junction between Ge₀.₇₅Si₀.₂₅ and ZnSe₀.₇₅S₀.₂₅, coherently strained to (001)-oriented GaAs | ML-HSE06 + spin-orbit coupling (remark: this method failed a lab check) | ΔEc (ZnS₀.₂₅Se₀.₇₅ relative to Si₀.₂₅Ge₀.₇₅): 0.04 eV
junction between Al₀.₅₆₂₅Ga₀.₄₃₇₅As₀.₈₁₂₅P₀.₁₈₇₅ and In₀.₅₆₂₅Ga₀.₄₃₇₅As₀.₁₂₅Sb₀.₈₇₅, coherently strained to (001)-oriented GaAs₀.₃₇₅Sb₀.₆₂₅ | ML-HSE06 + spin-orbit coupling (remark: this method failed a lab check) | ΔEc (In₀.₅₆₂₅Ga₀.₄₃₇₅As₀.₁₂₅Sb₀.₈₇₅ relative to Al₀.₅₆₂₅Ga₀.₄₃₇₅As₀.₈₁₂₅P₀.₁₈₇₅): -0.05 eV
junction between InP and Cd₀.₈₇₅Mg₀.₁₂₅S₀.₈₇₅Se₀.₁₂₅, coherently strained to (001)-oriented ZnSe | ML-HSE06 + spin-orbit coupling (remark: this method failed a lab check) | ΔEc (Cd₀.₈₇₅Mg₀.₁₂₅S₀.₈₇₅Se₀.₁₂₅ relative to InP): -0.26 eV
junction between Ge₀.₀₉₃₇₅Si₀.₉₀₆₂₅ and Sn₀.₁₂₅Si₀.₈₇₅, coherently strained to (001)-oriented Si | ML-HSE06 + spin-orbit coupling (remark: this method failed a lab check) | ΔEc (Si₀.₈₇₅Sn₀.₁₂₅ relative to Si₀.₉₀₆₂₅Ge₀.₀₉₃₇₅): -0.07 eV